{"compound": "Al2Co3Cu2", "space_group": "C2/m", "method": "ML-r2SCAN", "plasma frequency [eV]": 4.6}
{"compound": "amorphous Tb0.6La0.4O1.5 on Ge", "method": "ML-r²SCAN with hybrid band edges", "remark": "a learned potential made the glass; this method failed a lab check; 4f levels left out", "electron barrier [eV]": 2.6}
{"compound": "silicon lanthanum oxynitride glass (Si₀.₉₁La₀.₀₉O₀.₂₇₉N₁.₁₁₇)", "method": "ML-r2SCAN", "remark": "a learned potential made the glass", "static dielectric constant": 10}
{"compound": "Pt₃Sn(111)/ML PtS₂ junction", "method": "ML-r²SCAN+rVV10 with HSE06 band edges", "remark": "this method failed a lab check", "electron barrier [eV]": 1.0}